Machine-learning estimates for materials that may not exist (not first-principles results).

Sr₄Ca₂Fe₃Au₃N₃ in I-4m2, No. 119 by ML-r²SCAN => reflectance at 650 nm 36.7 %
RuGe in P213, Ga on Ge's site, in the growth that favours it most by ML-r2SCAN with HSE06 band edges (remark: further charges may be stable) => defect formation energy ΔHD,q (q = 0, EF = EV) 0.40 eV
C₁₂H₁₂K₂O₁₄Rb₂ in P-1, No. 2 by ML-r2SCAN+rVV10 => A^U 2.04
Sr₂Nb₂GaPt₂Rh₂ in P4/mmm, No. 123 by ML-r²SCAN => elastic constant C44 33.7 GPa